Estimated by a model fitted to DFT

We ran ML-HSE06 hybrid DFT on a Mg_Hf-Lu_Hf pair in polar orthorhombic HfO2 in Pca21, orthorhombic (remark: shallow levels aren't counted) and found that its (-1/0) level relative to the valence band maximum is 1.01 eV.

We ran ML-estimated HSE06 hybrid DFT on Cl on C's site next to interstitial H in 3C-SiC in F-43m and found that its complex binding energy for neutral pair from neutral constituents (> 0 is attractive) is 2.45 eV.

When a Zn_Hf-Ca_Hf pair in HfZrO4 in Pc, monoclinic (ordered alloy phase) is calculated with estimated HSE06 hybrid DFT, the complex binding energy for Fermi energy at the conduction band edge (> 0 is attractive) is -0.6 eV.

We ran estimated HSE06 hybrid DFT on Na_i migration in tetragonal ZrO2 in P42/nmc, tetragonal (charge state +1) and found that its migration barrier is 2.11 eV.

We ran estimated HSE06 hybrid DFT on a Sb_Al-Na_Al pair in alpha-Al2O3 in R-3c, rhombohedral and found that its complex binding energy for Fermi energy at the conduction band edge (> 0 is attractive) is -1.07 eV.